Estimates, from a fitted model

# ML-estimated hardness [GPa]; ML-estimated melting point [K]; ML-estimated Debye θ [K]
SmAgSn [P-62m] = 2.8 1600 263
FePb2 = 1.4 780 156
Hf0.4Ta0.6C0.94 (hafnium tantalum carbide) = 21 4000 564
Ni0.96W0.04 = 1.9 1600 446
SrDyLiS3 = 2.7 1800 309
orthorhombic Ho2LaNbSe7 (holmium lanthanum niobium selenide) [Cmcm] = 2.9 1700 237
cubic Ti-Cr compound Ti0.7Cr2.3 [Fd-3m] = 9 1900 543
Fe3Nb = 8 1700 405